Estimated by a model fitted to DFT

[surrogate r2SCAN+rVV10] Pbcn Mo2C(010) on I4/mcm W2B(211): work of separation = 5.29 J/m²
[surrogate r2SCAN+rVV10] orthorhombic Ni2Si (001) on hexagonal AlN (11-20) (remark: this method failed a lab check: work of separation): work of separation = 2.18 J/m²